Estimates, from a fitted model

OK so CaThO3 has an ML-estimated formation enthalpy of -3.70 eV/atom.